triclinic Al2Ge2O7 in P-1 by ML-r2SCAN meta-GGA -> electronic contribution to the dielectric constant from r2SCAN 3.31
triclinic RbLi4NbS5 in P-1, Ni_Li defect by ML-DD-RSH-CAM (remark: further charges may be stable) -> donor level (+/0) above Ev 2.66 eV
tetragonal Ba3Sc2Cr2Sb2O5 in I4/mmm by ML-r2SCAN meta-GGA -> predicted energy gap 0.00 eV
tetragonal Ba9Ge4O in I4/m by ML-r2SCAN meta-GGA -> static dielectric constant 43.0
monoclinic Ge6TeSe2S3 in Pm, (001) face, from the bulk band edges by ML-HSE06 hybrid DFT -> IP 4.75 eV
cubic SrNi4P12 in Im-3, (411) face by ML-r²SCAN+rVV10 -> electron work function 4.52 eV
CuAu(101)/Ti-terminated Ti2AlN(0001) interface by ML-r²SCAN+rVV10 (remark: this method failed a lab check) -> W_sep 4.30 J/m²
tetragonal HfPdAs2 in P4/nmm by ML-r2SCAN meta-GGA -> bulk modulus 135 GPa
Rh(001) on Mo-ended MoC(0001) (tungsten carbide structure) by ML-r²SCAN+rVV10 (remark: this method failed a lab check) -> W_sep 5.89 J/m²
hexagonal NaNbTe2 in P6_3/mmc by ML-r2SCAN meta-GGA -> hole mass 0.87 m₀
rhombohedral Rh2InSe2 in R-3m, (0001) face by ML-r2SCAN meta-GGA -> carbon adsorption energy calculated with the r²SCAN functional 3.99 eV
triclinic Cs6Ac5Tl4Mo3W2O30 in P-1 by ML-r2SCAN meta-GGA -> electron band mass 2.69 m₀